ML-r²SCAN+rVV10 gives Al(001) on NbB(010) (CrB structure) (remark: this method failed a lab check) an ideal work of separation of 3.94 J/m².
ML-r²SCAN predicts that GdB6 on InGaAs2(110) has a specific interfacial energy of 0.85 J/m².
ML-r²SCAN predicts that amorphous SiO2/HfO2 with a mixed-oxide dipole layer (75% Na, 25% Pm) (remark: a learned potential made the glass; this method failed a lab check; the HfO2 is largely crystalline) has a ΔVt of -1.371 V.
ML-r²SCAN+rVV10 predicts that a SnTe(110) [Fm-3m]/Ti3Al(20-21) [P63/mmc] stack (remark: this method failed a lab check) has an ideal work of separation of 2.21 J/m².
ML-r²SCAN+rVV10 predicts that amorphous As13Ge9Te78 (remark: a learned potential made the glass) has an E_form of 0.11 eV per atom.
ML-RPBE gives the La6Ag2In (011) surface [No. 71] a RPBE adsorption energy of O of -3.17 eV.
ML-r²SCAN gives YTiO3Cl [No. 62] a high-frequency dielectric constant ε∞ of 4.11.
ML-HSE06 + SOC predicts that the MgS/InP interface, pseudomorphic on InP(001) (remark: this method failed a lab check) has a barrier height for holes going from MgS to InP of -1.80 eV.